Learned estimates of DFT results for possibly hypothetical materials:

intermetallic TiRh4Zn [#216] | ML-DFT-r2SCAN | states at Fermi level 0.80 per eV per atom
Ga4AuZn5 [P4/mmm] | ML-DFT-r2SCAN | permittivity at 633 nm (ε2) 22.3
intermetallic AgCo3 [#65] | ML-DFT-r2SCAN | interband ε2 (1.5 eV) 21.2
Sr3Cd12TeSe17 [#161], Cr_Cd, in the growth limit that most favours this defect | ML-r2SCAN+rVV10 with HSE06 band edges (remark: further charges may be stable) | formation energy with Fermi level at valence band top (charge +2) 0.68 eV
Sr2WMoO6 (strontium tungsten molybdenum oxide) [#14] | ML-r2SCAN+U | Debye temperature 453 K
Y2V2O7 [Cm] | ML-r2SCAN+U and HSE06 | largest clamped film e31f 0.84 C/m²
C6H20ZnNiO16 [#2] | ML-r2SCAN+U+rVV10 | elastic constant (C11) 53 GPa
intermetallic Pd4Be3Au [#229] | ML-DFT-r2SCAN | states at Fermi level 0.224 per eV per atom
intermetallic Nb12ZnIn3 [#47], neutral V_In | ML-DFT-r2SCAN | change of the net moment by a vacancy -0.002 μB
Zn3Al4Mo2O12 [C2/m] | ML-r2SCAN+U | hole density of states mass 8.0 m_e
amorphous In50Sn23Ga19Mo8 oxide | ML-r2SCAN with HSE06's shift (remark: a learned potential made the glass; this method failed a lab check) | refractive index at 633 nm 2.069
Pt2B(0001) (P63/mmc) on top of HfZrO4(001) (P21) [ferroelectric hafnia (100)] | ML-r2SCAN+rVV10 | shortest distance across 2.11 Å
La2BiNaS5 (lanthanum bismuth sodium sulfide) [#62], (101) facet, from the bulk band edges | ML-DFT-HSE06 | electron affinity 3.34 eV
LaMgIrGa [F-43m] | ML-DFT-r2SCAN | elastic constant (C12) 79 GPa
intermetallic Ba6Ac2Pt [#225] | ML-DFT-r2SCAN | states at Fermi level with spin-orbit coupling 1.01 per eV per atom
HfS [Fm-3m] | ML-r2SCAN+rVV10 | interband ε2 (3 eV) 3.22